Calculated results with some random noise added

{"formula": "HfO2", "sg": "Pca21", "case": "La_Hf-Si_Hf pair", "xc": "approximate HSE06", "energy released by the reaction La_Hf(-1) + Si_Hf(0) → La_Hf–Si_Hf(-1) [eV]": 0.55}
{"formula": "θ-Al2O3", "case": "oxygen vacancy paired with interstitial hydrogen", "xc": "approximate HSE06", "binding energy of the complex formed via v_O(+2) + H_i(+1) → v_O–H_i(+3) [eV]": -0.43}
{"formula": "monoclinic ZrO2", "case": "nearest-neighbor pair of tantalum replacing a zirconium atom and silicon at a zirconium site", "xc": "approximate HSE06", "remark": "some electrons of Si_Zr–Ta_Zr(-2) may be the host's own; some electrons of Si_Zr(-2) may be the host's own", "charge-conserving binding energy for Si_Zr(-2) + Ta_Zr(0) → Si_Zr–Ta_Zr(-2) [eV]": 0.18}
{"formula": "monoclinic Ga2O3", "case": "single Ga vacancy and Be on the Ga sublattice side by side", "xc": "approximate HSE06", "remark": "Be_Ga–v_Ga can rearrange into a lower defect; v_Ga can rearrange into a lower defect", "fixed-charge binding energy (q = -2) [eV]": 0.09}
{"formula": "3C-SiC", "case": "nearest-neighbor pair of O in place of one C atom and N substituting for C", "xc": "approximate HSE06", "binding energy, neutral complex from neutral partners [eV]": -0.4}
{"formula": "wurtzite AlN", "case": "vacancy on the Al sublattice directly beside the Si_Al substitutional defect", "xc": "approximate HSE06", "remark": "v_Al can rearrange into a lower defect", "binding energy (positive if they attract) (Si_Al(+1) + v_Al(0) → Si_Al–v_Al(+1)) [eV]": 0.81}
{"formula": "c-In2O3", "case": "Zn on In's site next to a vacancy of O", "xc": "approximate HSE06", "binding energy for E_F pinned at the conduction band's bottom [eV]": 1.43}
{"formula": "wurtzite GaN", "case": "nearest-neighbor pair of a lithium atom at an interstitial site and an arsenic atom occupying a nitrogen site", "xc": "approximate HSE06", "binding energy when E_F lies at the valence band's top [eV]": 0.03}